Surrogate-model predictions

Compound; Space group; System; Functional; Result
4H-SiC; -; F(C)–Ba(Si); estimated DFT-HSE06; pair binding energy (Ba(Si)⁻ + F(C)⁺ -> (Ba(Si)-F(C))⁰, positive means attraction) 4.1 eV
monoclinic HfO₂; #14; Oᵢ–Lu(Hf); ML-predicted DFT-HSE06; pair binding energy (Lu(Hf)⁻ + Oᵢ²⁻ -> (Lu(Hf)-Oᵢ)³⁻, positive means attraction) -0.13 eV
low quartz (SiO₂); -; pair made of interstitial vanadium and Ca substituting for Si; ML-predicted DFT-HSE06; pair binding energy (neutral defects, positive means attraction) 7.18 eV
monoclinic ordered Hf₀.₅Zr₀.₅O₂; #7; Liᵢ–Fe(Zr), alloy with ordered site occupancy; estimated DFT-HSE06; pair binding energy (Fe(Zr)⁺ + Liᵢ⁺ -> (Fe(Zr)-Liᵢ)²⁺, positive means attraction) 0.11 eV